Properties predicted by machine learning:

With ML-RPBE, we obtain for the (100) surface plane of Cs4AuIBr2 (space group P2/m) an Ead of N using RPBE of 2.27 eV.
With ML-r²SCAN+rVV10, we obtain for monolayer Bi2Se3 on Sc(10-10) an energy per unit area to separate the interface into unrelaxed slabs of 6.10 J/m2.